Estimated by a model fitted to DFT

We ran ML-predicted HSE06 on a Fe-for-Al substitution complexed with a Fe-for-Al substitution (FeAl–FeAl) in α-alumina (space group #167) (remark: shallow levels aren't counted) and found that its trap level E<sub>t</sub> − E<sub>v</sub> (−4/−3) is 7.97 eV. When a P-for-Hf substitution complexed with a Si-for-Hf substitution (PHf–SiHf) in monoclinic hafnium oxide (space group #14) is calculated with ML-HSE06 (remark: shallow levels aren't counted), the trap level E<sub>t</sub> − E<sub>v</sub> (−2/−1) is 5 eV. When a Sb-for-C substitution complexed with K at an interstitial site (Sb<sub>C</sub>–K<sub>i</sub>) in 4H-silicon carbide (space group #186) is calculated with ML-HSE06 (remark: shallow levels aren't counted), the trap level E<sub>t</sub> − E<sub>v</sub> (0/+2) is 3.01 eV.